* film of cubic ErNiSb(110) on orthorhombic YCuS2(100): ML-r²SCAN+rVV10 with HSE06 band edges (remark: 4f levels left out) valence offset (film less substrate) 1.7 eV